Calculated results with some random noise added

| formula | symmetry | system | functional | remark | result |
|---|---|---|---|---|---|
| bixbyite Sc2O3 | - | Co_int carrying total charge +3 | approximate r2SCAN | r2SCAN's barrier changed by -0.30 eV from the smaller supercell to the larger, so it may not be converged in the cell's size; At the highest saddle the closed shell isn't the lowest electronic state; If the spin changes on the way, to 2 unpaired electrons, the barrier in r2SCAN in the smaller cell could be as low as 2.16 eV; If the spin changes on the way, to 4 unpaired electrons, the barrier in r2SCAN could be as low as 2.07 eV; If the spin changes on the way, to 4 unpaired electrons, the barrier in HSE06 could be as low as 1.94 eV | migration enthalpy (in all three dimensions) 2.86 eV |
| HfO2 | P21/c | Ta migration by the vacancy mechanism, monoclinic, on Hf's site, paired with a vacancy of Hf, charge -3 | approximate HSE06 | - | kinetic barrier to long-range diffusion (along [0 0 1]) 3.69 eV |